Estimated by a model fitted to DFT

* fcc Ni, vacancy-assisted Ba on Ni sites (with V_Ni): ML-predicted r2SCAN rate-limiting migration barrier 1.79 eV
* ZnTe (space group F-43m), Sc_Zn + V_Zn complex in the -1 charge state, zinc-blende: ML-HSE06 migration barrier 1.36 eV
* C, C-site Be with an adjacent C vacancy [0], diamond-cubic: surrogate r2SCAN migration barrier 5.8 eV
* InP (space group F-43m), Te hopping via vacancies, zinc-blende, on P's site, paired with a vacancy of P, charge 0: surrogate HSE06 migration barrier 2.51 eV
* BeO (space group P63mc), interstitial Ru, q = 0, wurtzite: ML-predicted HSE06 diffusion barrier 0.99 eV
* SiC, Sn on the Si site paired with a Si vacancy [-1], 4H: ML-predicted HSE06 long-range migration barrier 4.09 eV
* AlAs (space group F-43m), interstitial Co in charge state +1, zinc-blende: ML-estimated HSE06 migration enthalpy 0.73 eV
* La2O3 (space group P-3m1), interstitial P atom in the +1 charge state, hexagonal: surrogate r2SCAN migration barrier 1.21 eV